Estimates, from a fitted model

# ML-estimated formation enthalpy [eV/atom]; ML-estimated volume per atom [Å³]; ML-estimated maximum zone-centre phonon frequency [cm⁻¹]
Ni2Au is 0.02 12.9 252
Ca3P4 is -1.1 23 441
ordered K0.75Na0.25Cl is -2.2 29 179
Rb7AsS6 is -1.2 34 390
ScCu3 is -0.22 14.0 247
Al3Cd6P7 is -0.37 21 400
Eu2Si2O7 is -3.4 13.0 979
CeGa4 is -0.50 20 244
monoclinic MnPbO4 (C2/m, no. 12) is -1.4 11.5 698
HfB0.55Cd2.45 is -0.26 18.7 437
BiS0.78Se0.22I is -0.39 30 282
Zr2FeNi is -0.33 16.7 235
Pt2In is -0.49 16.7 205
La2CdO4 is -3.0 16.2 552
Mn7GeO12 is -2.0 10.3 693
CuPt4 is -0.04 14.5 201
tetragonal Sc3Pt4 (I4/mmm, no. 139) is -1.1 17.3 261
Cs2PtO2 is -1.2 22 542
Cs2Cu2P3Br15 is -0.8 33 416
MnBaF6 is -3.2 13.7 607
Cu6Si is -0.07 11.8 309
HRu is 0.05 8.0 821
Yb5Pd2 is -0.58 29 144
In9Hg2 is -0.04 25 112